Approximate values from a learned model for known or invented materials.

LiH14C16N7O20 in P2_1 / ML-r²SCAN+rVV10 / bulk modulus 19.5 GPa